Surrogate-model predictions

When cubic LuPd (100)/hexagonal LaGa2 (10-12) is calculated with ML-predicted r2SCAN+rVV10, the interfacial work of separation is 2.25 J/m².
We ran ML-predicted r2SCAN+rVV10 on rock-salt NdTe (100)/tetragonal BaMoO4 (001) (remark: this method failed a lab check: work of separation) and found that its interfacial work of separation is 0.66 J/m².